GaNi₂GdSr₂O₇ (Ima2, No. 46); ML-r²SCAN+U; hole mass 0.9 m_e